Machine-learning estimates, not calculations

A nearest-neighbor Hf_Si–Mo_Hf pair in hafnon (hafnium(IV) silicate) was studied in ML-predicted DFT-HSE06 (remark: shallow levels aren't counted), where its E_CBM - E(2+/+) equals 4.74 eV. A nearest-neighbor Zn_La–V_O pair in hexagonal lanthanum sesquioxide was studied in ML-DFT-HSE06 (remark: shallow levels aren't counted), where its E_CBM - E(−/2−) equals 0.5 eV. A nearest-neighbor C_Ga–La_Ga pair in β-gallium sesquioxide in No. 12 was studied in ML-estimated DFT-HSE06 (remark: shallow levels aren't counted), where its E_CBM - E(3+/2+) equals 4.06 eV. Within ML-estimated DFT-HSE06, a nearest-neighbor B_Hf–C_O pair in monoclinic hafnium(IV) oxide (remark: shallow levels aren't counted) is found to have an E_CBM - E(5+/3+) of 3.67 eV.